Surrogate-model predictions for materials that may not exist.

- Rh4Mn3Sc2 (P3m1): ML-r²SCAN, from the Fermi surface mean plasma frequency 2.50 eV
- ZrMgSc4O (Cmcm): ML-r2SCAN plasma frequency 1.72 eV
- PdRuTa2 (P4/mmm): ML-r2SCAN plasma frequency 5.96 eV
- PdMg4Sb (C2/c): ML-r2SCAN plasma frequency 3.42 eV